Surrogate-model predictions

Calculations on cubic Li2Te(110) covered by cubic SiGe(110) with surrogate r2SCAN+rVV10 yield a work of separation of 0.83 J/m².
With surrogate r2SCAN+rVV10, we obtain for orthorhombic SrNbO3(010) covered by tetragonal FePt(100) a work of separation of 3.48 J/m².
Calculations on cubic Ir(110) covered by C15 YPt2(100) with surrogate r2SCAN+rVV10 yield a work of separation of 4.5 J/m².
With surrogate r2SCAN+rVV10, we obtain for the β-YF3-structured YF3(001)–Li(110) interface (remark: this method failed a lab check: a work of adhesion's change between two substrates) a work of separation of 1.18 J/m².
With surrogate r2SCAN+rVV10, we obtain for Fm-3m Rb2S(110) on Pmc21 AlGaN2(100) [wurtzite (11-20)] a work of separation of 0.77 J/m².
Calculations on monoclinic Y2Si2O7(010) covered by anti-ThCr2Si2-type Gd2BiO2(101) with surrogate r2SCAN+rVV10 (remark: this method failed a lab check: work of separation) yield a work of separation of 1.87 J/m².
Calculations on tetragonal Bi2O2Te(112) covered by fcc Cu(111) with surrogate r2SCAN+rVV10 (remark: this method failed a lab check: work of separation) yield a work of separation of 1.25 J/m².
Calculations on TiSi2(010) [Cmcm] covered by fcc Al(100) with surrogate r2SCAN+rVV10 yield a work of separation of 2.88 J/m².
With surrogate r2SCAN+rVV10, we obtain for rhombohedral Sb(0001) covered by tetragonal CrO2(110) a work of separation of 1.02 J/m².
Calculations on the Co2Si-structured Ni2Si(210)–Zn(0001) interface with surrogate r2SCAN+rVV10 (remark: this method has passed no lab check, and failed one on pairs that react) yield a work of separation of 2.27 J/m².
With surrogate r2SCAN+rVV10, we obtain for hexagonal MoS2(0001) covered by L12 NbRh3(100) (remark: this method failed a lab check: work of separation) a work of separation of 1.87 J/m².
Calculations on cubic SrTiO3(100) covered by orthorhombic Pb2OClF(111) with surrogate r2SCAN+rVV10 yield a work of separation of 1.15 J/m².
Calculations on cubic ScPdSb(100) covered by hexagonal WN(10-10) with surrogate r2SCAN+rVV10 (remark: this method failed a lab check: work of separation) yield a work of separation of 1.39 J/m².
With surrogate r2SCAN+rVV10, we obtain for fcc Th(111) covered by cubic TiW(111) [bcc (111)] a work of separation of 3.45 J/m².
Calculations on F-43m ScPdSb(110) on Imma Zn2SnO4(100) [spinel (110)] with surrogate r2SCAN+rVV10 yield a work of separation of 2 J/m².
With surrogate r2SCAN+rVV10, we obtain for cation-ordered rock-salt Li3NbO4(110) covered by tetragonal Ta2Se(001) (remark: this method failed a lab check: work of separation) a work of separation of 0.33 J/m².